Machine-learning estimates, not calculations

With ML-estimated r²SCAN+rVV10, we obtain for the Pd2Ge(11-21) (P-62m)/RuGa2(111) (Fddd) interface (remark: this method failed a lab check: work of separation) a work of separation of 2.62 J/m².

Calculations on the Ni3P(110) (I-4)/Cd(0001) (P6_3/mmc) interface with ML-estimated r²SCAN+rVV10 yield a work of separation of 1.73 J/m².

Calculations on the HfB2(10-11) (P6/mmm)/MgB4(100) (Pnma) interface with ML-estimated r²SCAN+rVV10 (remark: this method failed a lab check: work of separation) yield a work of separation of 2.29 J/m².

With ML-estimated r²SCAN+rVV10, we obtain for Fm-3m LiCl(100) on Pbca HfO2(001) a work of separation of 0.85 J/m².

With ML-estimated r²SCAN+rVV10, we obtain for the K2PdCl6(110) (Fm-3m)/La3TaO7(001) (Cmcm) interface a work of separation of 0.86 J/m².

With ML-estimated r²SCAN+rVV10, we obtain for Ce(111) on AlN(11−20) (wurtzite structure) (remark: this method failed its lab check) a work of separation of 2.28 J/m².

Calculations on the YSi2(10-10) (P6/mmm)/Cu2S(101) (P4_32_12) interface with ML-estimated r²SCAN+rVV10 (remark: this method failed a lab check: work of separation) yield a work of separation of 1.18 J/m².

With ML-estimated r²SCAN+rVV10, we obtain for P4/nmm CuMnAs(001) on Pnma Ni2Si(001) a work of separation of 3.58 J/m².

With ML-estimated r²SCAN+rVV10, we obtain for P63mc BeO(0001)A on I4122 CdAs2(100) a work of separation of 0.73 J/m².

Calculations on the YSe(100) (Fm-3m)/Ni2B(101) (I4/mcm) interface with ML-estimated r²SCAN+rVV10 yield a work of separation of 2.59 J/m².

With ML-estimated r²SCAN+rVV10, we obtain for the Co(100) (Fm-3m)/NiS(02-21) (R3m) interface a work of separation of 2.75 J/m².

With ML-estimated r²SCAN+rVV10, we obtain for Al3Sc(111) on TiO2(101) (rutile structure) (remark: this method failed a lab check: a work of adhesion's change between two substrates) a work of separation of 1.74 J/m².